ML-HSE predicts that barium cerate (Imma, #74) has an electronic permittivity of 4.41.
an ML model of a dielectric-dependent hybrid + SOC gives LaGaO3/LaInO3 on PbTiO3(001) (remark: this method failed a lab check) a hole barrier from the first layer into the second of -0.24 eV.
ML-HSE06 + SOC gives the In0.125Al0.375Ga0.5As0.1875Sb0.8125–In0.375Al0.4375Ga0.1875Sb heterointerface on GaSb(110) (remark: this method failed a lab check) a hole barrier from the first layer into the second of -0.20 eV.
ML-r²SCAN+rVV10 predicts that Ge0.59Mg0.41Ox glass (remark: a learned potential made the glass) has a formation energy of -2.17 eV/atom.
ML-r²SCAN gives the (0001) surface of MnPo2 (R-3m) an adsorption energy of CO by r2SCAN of -0.11 eV.
ML-GGA-PBEsol predicts that the (110) face of InLiGe3 (I-4, #82) has a work function of 4.16 eV.
ML-r²SCAN gives ZnCdPt (P2/m, #10) a predicted band gap of 0.00 eV.
ML-r²SCAN gives the (001) surface of CaTi2As2O (P4/mmm) a work function of 2.40 eV.
ML-HSE06 + SOC gives the AlAs1−xPx (x = 0.5625)–InxGa1−xP (x = 0.6875) heterointerface on GaAs(001) (remark: this method failed a lab check) an electron barrier from the first layer into the second of 0.10 eV.
ML-r²SCAN gives AuZnSi2 (Amm2) an energy of formation of 0.05 eV per atom.
ML-rev-vdW-DF2 predicts that NbRuN (P31m, #157) has an energy of formation of -0.68 eV per atom.
ML-r²SCAN with HSE06 band edges gives TaSn2 on GaN(0001) (remark: this method failed a lab check) an electron barrier of 0.49 eV.
ML-r²SCAN with hybrid band edges gives amorphous Y0.9La0.1O1.5 on GaN (remark: a learned potential made the glass; this method failed a lab check) an electron barrier of 1.41 eV.
ML-r²SCAN gives Al3AuRhNiZr3 (P-6, #174) a plasma frequency of 2.86 eV.
ML-r²SCAN and r²SCAN+rVV10 gives AlGaCaS4 (Cmcm, #63) an electronic permittivity of 4.64.
ML-r²SCAN predicts that the (100) face of NbAlSr4O8 (P2_1/c, #14) (from the bulk band edges) has an ionization potential of 3.85 eV.